Estimates for ideal, clean interfaces

ML-r2SCAN+rVV10 predicts that Pm-3m LuMg (100) on Pm-3m PdCu3 (110) has an interface separation energy of 3.77 J m⁻². ML-r2SCAN+rVV10 gives Pm-3m PrB6 (111) on Fm-3m Ni (111) an interface separation energy of 3.05 J m⁻². ML-r2SCAN+rVV10 gives Pm-3m YbIn(111) on R-3m Bi(01-15) an interface separation energy of 1.3 J m⁻². ML-r2SCAN+rVV10 predicts that P42/mnm Ti2N (110) on P42/nmc Nb4O5 (201) has an interface separation energy of 3.12 J m⁻². ML-r2SCAN+rVV10 predicts that Fm-3m Co2MnSi (111) on F-43m BAs (111)B (remark: this method failed a lab check: work of separation) has an interface separation energy of 3.21 J m⁻². ML-r2SCAN+rVV10 predicts that C2/m TaTe2 (20-1) on R-3 ScCl3 (0001) (remark: this method failed a lab check: work of separation) has an interface separation energy of 0.23 J m⁻². ML-r2SCAN+rVV10 gives Pm-3m LuMg (100) on I-42m Zr3GeO8 (001) (remark: this method failed a lab check: work of separation) an interface separation energy of 4.22 J m⁻². ML-r2SCAN+rVV10 predicts that Fd-3m Fe3O4(100) on P-6m2 ZrTe(10-10) has an interface separation energy of 0.76 J m⁻². ML-r2SCAN+rVV10 gives Fm-3m TbAs (100) on R-3m RbTmS2 (0001) (remark: this method failed a lab check: work of separation) an interface separation energy of 0.25 J m⁻². ML-r2SCAN+rVV10 gives P4/mmm TiAl(110) on Fd-3m LaPt2(111) an interface separation energy of 2.81 J m⁻². ML-r2SCAN+rVV10 gives I4/m Hf5Te4 (110) on C2/c NdNbO4 (010) (remark: this method failed a lab check: work of separation) an interface separation energy of 0.99 J m⁻². ML-r2SCAN+rVV10 gives Pm-3m ScRh3 (110) on R-3m RbYS2 (11-20) (remark: this method failed a lab check: work of separation) an interface separation energy of 1.46 J m⁻². ML-r2SCAN+rVV10 predicts that P6/mmm LaGa2 (0001) on Fm-3m SnTe (100) (remark: this method failed a lab check: work of separation) has an interface separation energy of 1.73 J m⁻². ML-r2SCAN+rVV10 gives Fm-3m K2PtCl6 (111) on P63mc PbI2 (0001) [4H polytype] an interface separation energy of 0.17 J m⁻². ML-r2SCAN+rVV10 predicts that Pm-3m LaPb3 (110) on P63/mmc PtSb (10-10) has an interface separation energy of 1.34 J m⁻². ML-r2SCAN+rVV10 predicts that Pnma SrTa2O6 (101) on C2221 BaNb2O6 (001) has an interface separation energy of 1.54 J m⁻². ML-r2SCAN+rVV10 predicts that Pm-3m LaMg(100) on C2/m CuAl(10-1) has an interface separation energy of 2.72 J m⁻². ML-r2SCAN+rVV10 gives F-43m BeS (110) on Pnna GeAsSe (001) an interface separation energy of 0.21 J m⁻². ML-r2SCAN+rVV10 predicts that Fm-3m PbS (100) on Pm-3m CsBr (110) has an interface separation energy of 0.34 J m⁻². ML-r2SCAN+rVV10 gives Cu (111) bonded to BaSO4 (100) (baryte structure) (remark: this method failed a lab check: a work of adhesion's change between two substrates) a work of interfacial separation per unit area of 0.52 J m⁻². ML-r2SCAN+rVV10 gives Bi (0001) bonded to CeO2 (111) (fluorite structure) (remark: this method failed a lab check: a work of adhesion's change between two substrates) a work of interfacial separation per unit area of 0.38 J m⁻². ML-r2SCAN+rVV10 gives Fd-3m C (110) on I-42d SiO2 (110) an interface separation energy of 2.17 J m⁻². ML-r2SCAN+rVV10 gives Pm-3n V3Si (100) on P63/mmc V2GaC (0001) an interface separation energy of 4.95 J m⁻². ML-r2SCAN+rVV10 predicts that I4/m Nb21S8 (100) on Fm-3m Rh (110) has an interface separation energy of 4.42 J m⁻². ML-r2SCAN+rVV10 predicts that Pm-3m CsPbBr3 (110) on Fm-3m SnF3 (110) has an interface separation energy of 0.37 J m⁻². ML-r2SCAN+rVV10 gives AgMg (110) bonded to KBr (110) (rock salt structure) (remark: this method failed a lab check: a work of adhesion's change between two substrates) a work of interfacial separation per unit area of 0.33 J m⁻². ML-r2SCAN+rVV10 predicts that Fdd2 Au2O3(100) on P4mm PbTiO3(100) has an interface separation energy of 1.14 J m⁻². ML-r2SCAN+rVV10 gives P63/mmc Ti3SiC2 (0001) on F-43m GaAs (111)B (remark: this method failed a lab check: work of separation) an interface separation energy of 3.67 J m⁻². ML-r2SCAN+rVV10 gives P6/mmm BaAg5(11-21) on P63/mmc MoTe2(0001) (remark: this method failed a lab check: work of separation) an interface separation energy of 0.71 J m⁻². ML-r2SCAN+rVV10 gives Li(110) on RhSi(110) (FeSi structure) (remark: this method has passed no lab check, and failed one on pairs that react) a work of interfacial separation per unit area of 2.43 J m⁻². ML-r2SCAN+rVV10 gives R-3m TlErS2 (0001) on F-43m CuCl (111)A an interface separation energy of 0.33 J m⁻². ML-r2SCAN+rVV10 gives Pm-3n W (100) on F-43m BeSe (100) (remark: this method failed a lab check: work of separation) an interface separation energy of 2.55 J m⁻².